Machine-learning estimates, not calculations

Q: What does ML-HSE06 give for the 0 state of Si_int in HfZrO4 (ordered ferroelectric)?
A: The hopping barrier for long-range diffusion is 1.27 eV.

Q: What does ML-HSE06 give for the nearest-neighbour configuration of the Ag-on-Si substitution and a single C atom replacing O in low quartz (SiO2)?
A: The binding energy for Ag_Si(-1) + C_O(+2) → Ag_Si–C_O(+1) is 7.93 eV.